Estimated by a model fitted to DFT

Crystal; Theory; Remark; Interfacial work of separation [J/m²]
Cmcm TaB(001) on Fdd2 Y3Ge5(010); estimated r2SCAN+rVV10; -; 2.69
orthorhombic MoO3 (100) covered by SiC (110) (F-43m); estimated r2SCAN+rVV10; -; 1.72
trigonal BaMg2Sb2 (0001) covered by cubic Cs2TeCl6 (111); estimated r2SCAN+rVV10; -; 0.29
α-Co2Si (100) covered by cubic V3Ge (110); estimated r2SCAN+rVV10; -; 5.91
rhombohedral MgCN2 (11-20) covered by FeB-type ZrGe (010); estimated r2SCAN+rVV10; this method failed a lab check: work of separation; 1.19
tetragonal MoO2 (101) covered by trigonal Ag2F (10-10); estimated r2SCAN+rVV10; -; 1.73
orthorhombic Cu2CdGeS4 (010) covered by face-centered cubic Au (110); estimated r2SCAN+rVV10; this method failed a lab check: work of separation; 0.95
Fm-3m Li2Te(111) on R-3m Th3N4(0001); estimated r2SCAN+rVV10; -; 0.57
β-Ta2N (11-2-1) covered by hexagonal La10Si8O3 (10-10); estimated r2SCAN+rVV10; -; 2.56
R-3m Bi(01-12) on Pnma HfSi(210); estimated r2SCAN+rVV10; -; 1.28
trigonal Sc2C (0001) covered by CsCl-type PrMg (100); estimated r2SCAN+rVV10; -; 1.78
I4/mmm In(001) on P6/mmm LaGa2(0001); estimated r2SCAN+rVV10; -; 2.03
SiO2 (100) (I-42d) covered by B2 TbZn (100); estimated r2SCAN+rVV10; this method failed a lab check: work of separation; 3.1
P-3m1 PdTe2(0001) on F-43m AlAs(111)B; estimated r2SCAN+rVV10; this method failed a lab check: work of separation; 0.73
tetragonal FePd (101) covered by cubic PtAl (111); estimated r2SCAN+rVV10; -; 3.37
tetragonal ZnF2 (100) covered by cubic TiN (100); estimated r2SCAN+rVV10; this method failed a lab check: work of separation; 1.59